Ca3SnN3 [R-3]
functional: ML-DFT (r2SCAN)
directionally averaged lattice thermal conductivity κ_l at 300 K for a monoisotopic composition (Peierls–Boltzmann equation, r2SCAN): 4.4 W/(m K)

CrIn2SnBrO6 [R-3m], evaluated at temperature T = 300 K
functional: ML-r2SCAN+U
monoisotopic lattice thermal conductivity: 12.8 W/(m K)

Sr4Al6O12Te sodalite
functional: ML-DFT (r2SCAN)
directionally averaged lattice thermal conductivity κ_l at 300 K for a monoisotopic composition (Peierls–Boltzmann equation, r2SCAN): 1.70 W/(m K)

Ba6Mg6Si5Ge4 [P1], at 300 K
functional: ML-DFT (r2SCAN)
monoisotopic lattice thermal conductivity: 1.67 W/(m K)

In3O5 [P-1], temperature: 300
functional: ML-DFT (r2SCAN)
directionally averaged lattice thermal conductivity κ_l at 300 K for a monoisotopic composition (Peierls–Boltzmann equation, r2SCAN): 4.8 W/(m K)

SrCeCuTe3 [Pnma], evaluated at temperature T = 300 K
functional: ML-r2SCAN+rVV10
monoisotopic lattice thermal conductivity: 1.11 W/(m K)

ZnSr5Te6 [C2/m], evaluated at temperature T = 300 K
functional: ML-r2SCAN+rVV10
monoisotopic lattice thermal conductivity: 1.11 W/(m K)

Tm3ScHgRh2S10 [Fd-3m], evaluated at temperature T = 300 K
functional: ML-DFT (r2SCAN)
monoisotopic lattice thermal conductivity: 2.86 W/(m K)

KWSbO6 [Ima2]
functional: ML-DFT (r2SCAN)
directionally averaged lattice thermal conductivity κ_l at 300 K for a monoisotopic composition (Peierls–Boltzmann equation, r2SCAN): 2.07 W/(m K)

NdYZr2O7 [I4/mcm], evaluated at temperature T = 300 K
functional: ML-DFT (r2SCAN)
monoisotopic lattice thermal conductivity: 1.65 W/(m K)

barium selenide [Immm], evaluated at temperature T = 300 K
functional: ML-DFT (r2SCAN)
monoisotopic lattice thermal conductivity: 6.0 W/(m K)

C30H22Co2N4O10 [Pc], evaluated at temperature T = 300 K
functional: ML-DFT (r2SCAN)
monoisotopic lattice thermal conductivity: 2.05 W/(m K)

RbMnAs2O7 [P-1], evaluated at temperature T = 300 K
functional: ML-DFT (r2SCAN)
monoisotopic lattice thermal conductivity: 1.67 W/(m K)

Li2BaTe2 [Pnma], evaluated at temperature T = 300 K
functional: ML-DFT (r2SCAN)
monoisotopic lattice thermal conductivity: 1.27 W/(m K)

RbFeS2 [C2/c], evaluated at temperature T = 300 K
functional: ML-r2SCAN+rVV10
monoisotopic lattice thermal conductivity: 1.96 W/(m K)

Na2NbAsO6 [Ima2], evaluated at temperature T = 300 K
functional: ML-DFT (r2SCAN)
monoisotopic lattice thermal conductivity: 2.57 W/(m K)

bismuth diselenide [Pnnm]
functional: ML-DFT (r2SCAN)
directionally averaged lattice thermal conductivity κ_l at 300 K for a monoisotopic composition (Peierls–Boltzmann equation, r2SCAN): 1.06 W/(m K)

Na4Mo6Se7S [Pc]
functional: ML-r2SCAN+rVV10
directionally averaged lattice thermal conductivity κ_l at 300 K for a monoisotopic composition (Peierls–Boltzmann equation, r2SCAN): 1.28 W/(m K)

AgAlS2 [I-42d], at 300 K
functional: ML-DFT (r2SCAN)
monoisotopic lattice thermal conductivity: 1.09 W/(m K)

K3LaAc2S6 [P21/m], evaluated at temperature T = 300 K
functional: ML-r2SCAN+rVV10
monoisotopic lattice thermal conductivity: 2.23 W/(m K)

TiRhAs [F-43m], evaluated at temperature T = 300 K
functional: ML-DFT (r2SCAN)
monoisotopic lattice thermal conductivity: 29.4 W/(m K)

Ti2In3Cu3P4S15 [P42mc], evaluated at temperature T = 300 K
functional: ML-DFT (r2SCAN)
monoisotopic lattice thermal conductivity: 0.91 W/(m K)

Sr2PCl [R-3m], at 300 K
functional: ML-r2SCAN+rVV10
monoisotopic lattice thermal conductivity: 2.68 W/(m K)

Ti2VO4 [C2/c], evaluated at temperature T = 300 K
functional: ML-DFT (r2SCAN)
monoisotopic lattice thermal conductivity: 15.9 W/(m K)

Rb2NiF6 [R-3m], temperature: 300
functional: ML-DFT (r2SCAN)
directionally averaged lattice thermal conductivity κ_l at 300 K for a monoisotopic composition (Peierls–Boltzmann equation, r2SCAN): 1.06 W/(m K)

zinc orthoarsenate [C2/c], evaluated at temperature T = 300 K
functional: ML-DFT (r2SCAN)
monoisotopic lattice thermal conductivity: 2.37 W/(m K)

Nd2Ta2O7Br2 [C2/m]
functional: ML-DFT (r2SCAN)
directionally averaged lattice thermal conductivity κ_l at 300 K for a monoisotopic composition (Peierls–Boltzmann equation, r2SCAN): 6.2 W/(m K)

Dy3BO6 [Pnma], temperature: 300
functional: ML-DFT (r2SCAN)
directionally averaged lattice thermal conductivity κ_l at 300 K for a monoisotopic composition (Peierls–Boltzmann equation, r2SCAN): 4.2 W/(m K)

PbSeS4 [Cmcm], at 300 K
functional: ML-DFT (r2SCAN)
monoisotopic lattice thermal conductivity: 0.73 W/(m K)

AgIn2PTe2 [I-4m2]
functional: ML-DFT (r2SCAN)
directionally averaged lattice thermal conductivity κ_l at 300 K for a monoisotopic composition (Peierls–Boltzmann equation, r2SCAN): 2.07 W/(m K)

BAl3As4 [R3m]
functional: ML-DFT (r2SCAN)
directionally averaged lattice thermal conductivity κ_l at 300 K for a monoisotopic composition (Peierls–Boltzmann equation, r2SCAN): 58 W/(m K)

Ag2MgSiTe4 [Pc]
functional: ML-r2SCAN+rVV10
directionally averaged lattice thermal conductivity κ_l at 300 K for a monoisotopic composition (Peierls–Boltzmann equation, r2SCAN): 0.66 W/(m K)